Properties predicted by machine learning:

amorphous SiO2/HfO2 stack with an oxide layer whose cations are 75% titanium and 25% polonium
functional: ML-r2SCAN meta-GGA
remark: a learned potential made the glass; this method failed a lab check; the HfO2 is largely crystalline
change in threshold voltage: -0.568 V

VBa2O4 in P2_1/c, monoclinic, (0 1 0) surface plane
functional: ML-r2SCAN+U+rVV10
specific surface energy: 0.80 J/m^2

Sn0.7W0.17Mg0.13O2.04 glass
functional: ML-r2SCAN meta-GGA
remark: a learned potential made the glass
static dielectric constant: 14.2

SrAsO3 in P4/mbm
functional: ML-r2SCAN+U
mh*: 1.04 mₑ

La(111) on ZrC(001) (rock salt structure)
functional: ML-r2SCAN+rVV10
remark: this method failed a lab check
reversible work per unit area to separate the interface into two free surfaces: 2.15 J/m^2

BAs(001) covered by HfPt3
functional: ML-r2SCAN with HSE06 band edges
remark: this method failed a lab check
ΦBn: 1.34 eV

KNbO3/SrZrO3 on SrTiO3(001)
functional: an ML model of a dielectric-dependent hybrid + spin-orbit coupling
remark: this method failed a lab check
electron barrier from KNbO3 into SrZrO3: 2.61 eV

C8H16O4 in I4, tetragonal
functional: ML-r2SCAN meta-GGA
heat of formation: -0.40 eV per atom